La dissolved in Ru at 500 K was studied in ML-r2SCAN, where its Gibbs energy of GB segregation equals -1.62 eV.

the Ag(111)–1L ZrNCl interface was studied in ML-r2SCAN+rVV10 with HSE06 band edges (remark: this method failed a lab check), where its electron injection barrier equals 0.12 eV.

V₂AlGaS₄ (Cm) was studied in ML-r2SCAN (remark: without LO-TO splitting), where its ω_max(Γ) equals 442 1/cm.

A (112) slab of CrAu₂Ir (I4̄m2) was studied in ML-r2SCAN, where its workfunction equals 4.92 eV.